ML-hybrid DFT (HSE06) predicts that melt-quenched amorphous SiTaO$_{x}$ (Si:Ta = 83:17) (remark: a learned potential made the glass) has a predicted E$_{g}$ (with band tails) of 5.60 eV.

ML-r2SCAN and r2SCAN+rVV10 gives monoclinic AlSiS$_{3}$ [C2/m] an ε$_{s}$ of 8.8.